Please note that all values here are machine-learned estimates of the indicated method's results, not actual calculations or measurements. Some random noise has been added.

If you need the interface segregation energy (referenced to the dopant inside the semiconductor, negative if the best interface site attracts it) for a single ruthenium interstitial at the interface of SiGe(100) with an overlayer of Ru2Si (remark: an idealized interface), ML-DFT-r2SCAN gives -2.1 eV.
When substitutional aluminum on the Si site at the TaC (rock salt)/Si(110) interface (remark: an idealized interface) is treated with ML-DFT-r2SCAN, the best-site segregation energy (interface minus semiconductor interior) is about -1.4 eV.
Property: segregation energy (minimum dopant energy over interface sites minus its energy within the semiconductor); system: a single hydrogen interstitial at the Ni2Ge/Si(110) interface (remark: an idealized interface); ML-DFT-r2SCAN value: -0.86 eV.
Note that the ML-DFT-r2SCAN interfacial segregation energy for zinc on the Ge sublattice at the interface that Ge(100) forms with ZrGe2 (remark: an idealized interface) is -0.9 eV.
ML-DFT-r2SCAN predicts the segregation energy (dopant energy at the best interface site minus that inside the semiconductor) for the niobium interstitial in the interfacial region of TiPdGe (relaxed from COD 8102974)/Si(100) (remark: an idealized interface) to be -1.4 eV.
We report the ML-DFT-r2SCAN segregation energy (energy change on moving the dopant from inside the semiconductor to its most stable interface site) for an interstitial titanium atom at the interface of Si(111) with an overlayer of ErAu (remark: an idealized interface) as about -0.75 eV.
If you need the segregation energy per atom (most stable interface position minus a position inside the semiconductor) for nitrogen occupying one Si site at the Si(100) face beneath a layer of Zr0.9Y0.1O1.95 (remark: an idealized interface; a learned potential made the glass), ML-DFT-r2SCAN gives -1.4 eV.
For the beryllium-on-Si substitution at the interface that Si(110) forms with Pt3In (remark: an idealized interface), the ML-DFT-r2SCAN segregation energy per atom (most stable interface position minus a position inside the semiconductor) is -2.26 eV.
ML-DFT-r2SCAN predicts the interface segregation energy for interstitial scandium at the boundary between Ge(110) and a film of ZrGe2 (remark: an idealized interface) to be about -2.2 eV.
The ML-DFT-r2SCAN prediction for the dopant segregation energy (positive if the dopant prefers the semiconductor interior to every interface site) of a single nitrogen interstitial located at the Si(111)/Cu boundary (remark: an idealized interface) is -1.50 eV.
